Calculated results with some random noise added

Compound, Symmetry, Case, Functional, Remark, Result
monoclinic hafnium(IV) oxide, -, complex formed by a substitutional silicon impurity at the hafnium site and a substitutional titanium impurity at the hafnium site, approximate HSE06, some electrons of Si_Hf–Ti_Hf(-3) may be the host's own, (2-/3-) defect level below the bottom of the conduction band 0.29 eV
indium monophosphide, -, hydrogen interstitial defect, approximate HSE06, -, (+/-) defect level below the bottom of the conduction band 0.55 eV
m-zirconium(IV) oxide, -, complex formed by a substitutional chlorine impurity at the oxygen site and a substitutional scandium impurity at the zirconium site, approximate HSE06, -, (2+/0) defect level below the bottom of the conduction band 4.33 eV
diamond cubic Si, Fd-3m, Ga on Si's site next to a vacancy of Si, approximate HSE06, -, (+/0) defect level below the bottom of the conduction band 0.97 eV
theta-aluminum(III) oxide, -, complex formed by a substitutional hafnium impurity at the aluminum site and a substitutional silicon impurity at the aluminum site, approximate HSE06, -, (-/2-) defect level below the bottom of the conduction band 0.37 eV
wurtzite AlN, P63mc, Ca on Al's site next to Y on Al's site, approximate HSE06, -, (+/0) defect level below the bottom of the conduction band 5.13 eV